Output of a DFT surrogate for real and hypothetical materials (not simulated directly):

ML-HSE predicts that Na2Zn2TeO6 (space group #20) has an estimated energy band gap of 3.75 eV. ML-HSE gives LiZrRuSb (space group #216) an estimated energy band gap of 1.64 eV. ML-HSE predicts that MgInSe (space group F-43m) has an estimated energy band gap of 0.00 eV. ML-HSE gives MgV2Pt9 (space group #123) an estimated energy band gap of 0.00 eV. ML-G0W0 with spin-orbit coupling predicts that HgCdSbBr (space group #51) has an estimated energy band gap of 1.77 eV. ML-HSE gives Ag3Cl2F (space group I4/mmm) an estimated energy band gap of 1.97 eV. ML-HSE predicts that MgBe3Mo2Se6 (space group #13) has an estimated energy band gap of 1.88 eV. ML-HSE predicts that Ge5As5P16 (space group #113) has an estimated energy band gap of 0.53 eV. ML-HSE gives TlEuBr3 (space group #43) an estimated energy band gap of 2.86 eV. ML-HSE predicts that Li2Co3NbO8 (space group #212) has an estimated energy band gap of 3.87 eV. ML-HSE predicts that Ba2Sr2Ti5Si5N16 (space group #4) has an estimated energy band gap of 3.25 eV. ML-HSE gives SrBr2·2H2O (space group #60) an estimated energy band gap of 5.83 eV. ML-HSE gives Y3ScS6 (space group #11) an estimated energy band gap of 1.71 eV. ML-HSE predicts that C10H10OSe (space group #2) has an estimated energy band gap of 3.54 eV. ML-HSE gives Cs7LaSi8 (space group #205) an estimated energy band gap of 1.85 eV. ML-HSE gives Na2IrBr2F4 (space group #139) an estimated energy band gap of 1.49 eV. ML-HSE predicts that V2O2(CBr2) (space group #164) has an estimated energy band gap of 2.06 eV. ML-HSE predicts that FrLi6NbO6 (space group #166) has an estimated energy band gap of 5.17 eV. ML-HSE predicts that Ga2Si9C9O4 (space group #156) has an estimated energy band gap of 1.89 eV. ML-HSE gives RaGaSiH (space group P3m1) an estimated energy band gap of 1.03 eV. ML-HSE predicts that CaAuH (space group Cmcm) has an estimated energy band gap of 0.00 eV. ML-HSE predicts that RbScPt2S2O10 (space group #33) has an estimated energy band gap of 3.62 eV. ML-HSE gives NaHg3IrS6 (space group #167) an estimated energy band gap of 1.00 eV. ML-HSE gives Si13H16FP5Sr2S2 (space group #2) an estimated energy band gap of 3.12 eV.